Estimated by a model fitted to DFT

Within ML-predicted HSE06, the F_i-Na_i complex in diamond cubic Si [Fd-3m] (remark: shallow levels aren't counted) is found to have a transition level above valence band (+2/0) of 0.32 eV.
Mo on Zr's site next to Si on Zr's site in baddeleyite (ZrO2) was studied in ML-estimated HSE06 (remark: shallow levels aren't counted), where its location of ε(+3/+2) above the valence band edge equals 0.33 eV.
Within surrogate HSE06, a complex of Se at a site normally held by O and a vacant Hf site at nearest-neighbour separation in monoclinic HfO2 (remark: shallow levels aren't counted) is found to have a E(+4/+2) − E_VBM of 1.49 eV.
An extra, interstitial fluorine atom beside a copper atom at an interstitial site in α-quartz SiO2 was studied in estimated HSE06 (remark: shallow levels aren't counted), where its ε(0/-2) above the valence band maximum equals 6.74 eV.